Estimated by a model fitted to DFT

Calculations on Se(i) carrying total charge +2 in fluorite CaF2 with surrogate r2SCAN yield an energy barrier for diffusion (excluding formation) of 1.5 eV.
Calculations on interstitial Co with charge +3 in SiC (3C) with ML-predicted r2SCAN yield an activation energy for migration of 3.52 eV.
With ML-predicted HSE06, we obtain for the As_C-Sb_C complex in diamond (C) (remark: shallow levels aren't counted) a +2/+1 level relative to the VBM of 3.24 eV.
Calculations on a single P atom replacing Zr directly beside one Cu atom in an interstitial position in monoclinic ZrO2 with surrogate HSE06 (remark: shallow levels aren't counted) yield a +4/+3 charge-state transition energy above the VBM of 0.55 eV.
Calculations on the S_O-Co_i pair in wurtzite BeO in P63mc with surrogate HSE06 yield a binding energy (positive if they attract) (S_O(0) + Co_i(0) → S_O–Co_i(0)) of 0.77 eV.
With surrogate HSE06, we obtain for the Mo_La-Cr_i complex in A-La2O3 a binding energy (positive if they attract) (Mo_La(+1) + Cr_i(0) → Mo_La–Cr_i(+1)) of 1.17 eV.
With ML-estimated HSE06, we obtain for interstitial K in the first coordination shell of the N-on-Se substitution in zinc-blende ZnSe in F-43m a binding energy (positive if they attract) (between neutral defects) of 3.04 eV.
With estimated HSE06, we obtain for a nearest-neighbor pair of P at a Ge site and Au on the Ge site in zinc-blende SiGe (an ordered alloy) a neutral binding energy of 1.22 eV.